formula	symmetry	theory	permittivity at 633 nm (ε2)
Te8Ir2Pd3Pt11	Pmm2	ML-r2SCAN+rVV10	23
MgNi3Si6	R-3m	ML-r2SCAN	15
Pt4ZnAl3 intermetallic	I4/mmm, No. 139	ML-r2SCAN	10
TaSc3SiBC3	C2/m, No. 12	ML-r2SCAN	15
Ca4Ni4Ga	C2/m	ML-r2SCAN	14
PrYMgIn3Cu2	P4/mmm	ML-r2SCAN	22
NbFe2Zn intermetallic	P4/mmm, No. 123	ML-r2SCAN	28
Os4Al13 intermetallic	C2/m, No. 12	ML-r2SCAN	9
Y5PdSr4 intermetallic	P4/mmm, No. 123	ML-r2SCAN	11
SnGe3Sb2Ru4	I4mm, No. 107	ML-r2SCAN	17
strontium germanide Sr5Ge3	I4/mcm, No. 140	ML-r2SCAN	15
YLa3Si3Ge	Pmm2, No. 25	ML-r2SCAN	17
V3Mn intermetallic	Immm, No. 71	ML-r2SCAN	30
Y4PtGa12 intermetallic	Im-3m, No. 229	ML-r2SCAN	28
SrPd3Au3	P63/m	ML-r2SCAN+rVV10	16
Al3Ni2Ge9Ir4	P-62m, No. 189	ML-r2SCAN	18
lithium chromium gallium carbide Li3CrGa2C2	P3m1, No. 156	ML-r2SCAN	14
ZrVMo4 intermetallic	Cmmm, No. 65	ML-r2SCAN	32
V6NiFe	I4/mcm	ML-r2SCAN	31
La2Zn2Sn intermetallic	Immm, No. 71	ML-r2SCAN	20
Sc8C3SbS4	R-3m	ML-r2SCAN	9
TaIrBa intermetallic	Imm2, No. 44	ML-r2SCAN	14
Y2Pt5B2Te	P4/mbm	ML-r2SCAN	17
ytterbium samarium hydride YbSmH7	P2_1/m, No. 11	ML-r2SCAN	1
Ca2FeSn3	Fmmm	ML-r2SCAN	20
yttrium bismuth antimonide YBi3Sb	I4mm, No. 107	ML-r2SCAN	25
ScNiRuIn intermetallic	R-3m, No. 166	ML-r2SCAN	16
potassium bismuth magnesium telluride KBi2MgTe	P4/mmm, No. 123	ML-r2SCAN+rVV10	4
Ca3Rh7Sn2	R-3m	ML-r2SCAN	21
V3Ge2RuW12Au	Cmmm, No. 65	ML-r2SCAN	30
lanthanum yttrium vanadium silicide LaYV4Si4	P4/mmm, No. 123	ML-r2SCAN	22
YBSb2	P4/nmm	ML-r2SCAN	17